formula	method	remark	result
KNbO3/LaAlxIn1−xO3 (x = 0.5) heterostructure, coherently strained to (001)-oriented SrTiO3	an ML model of a dielectric-dependent hybrid+SOC	this method failed a lab check	conduction band offset ΔE_c (positive if lower in KNbO3) 3.4 eV
KTaO3/SrxPb1−xHfO3 (x = 0.5) heterostructure, coherently strained to (001)-oriented SrTiO3	an ML model of a dielectric-dependent hybrid+SOC	this method failed a lab check	conduction band offset ΔE_c (positive if lower in KTaO3) 1.2 eV
NaNbO3/LaLu0.75Y0.25O3 on LaScO3(001)	an ML model of a dielectric-dependent hybrid+SOC	this method failed a lab check	conduction band offset ΔE_c (positive if lower in NaNbO3) 3.7 eV
BaHf0.5Ge0.5O3/SrZrO3 on CaZrO3(001)	an ML model of a dielectric-dependent hybrid+SOC	this method failed a lab check	conduction band offset ΔE_c (positive if lower in BaHf0.5Ge0.5O3) -0.6 eV
BaZrxTi1−xO3 (x = 0.25)/LaxBi1−xScO3 (x = 0.5) heterostructure, coherently strained to (001)-oriented Ca0.5Pb0.5SnO3	an ML model of a dielectric-dependent hybrid+SOC	this method failed a lab check	conduction band offset ΔE_c (positive if lower in BaZr0.25Ti0.75O3) 1.3 eV
β-(AlxGa1−x)2O3 (x = 0.25)/β-(AlxGa1−x)2O3 (x = 0.625) heterostructure, coherently strained to (001)-oriented β-Al0.5In0.25Ga1.25O3	an ML model of a dielectric-dependent hybrid+SOC	this method failed a lab check	conduction band offset ΔE_c (positive if lower in β-Al0.5Ga1.5O3) 0.7 eV
YGa0.75Lu0.25O3/Sr0.5Pb0.5Sn0.75Ti0.25O3 on GdScO3(001)	an ML model of a dielectric-dependent hybrid+SOC	this method failed a lab check	conduction band offset ΔE_c (positive if lower in YGa0.75Lu0.25O3) -1.5 eV
BaxCa1−xTiO3 (x = 0.5)/LaAlO3 heterostructure, coherently strained to (001)-oriented KSbO3	an ML model of a dielectric-dependent hybrid+SOC	this method failed a lab check	conduction band offset ΔE_c (positive if lower in Ba0.5Ca0.5TiO3) 1.9 eV